ML estimates:

- scandium manganese iron oxide (Sc2MnFeO2) in Ibam, No. 72: ML-r²SCAN G-modulus 78 GPa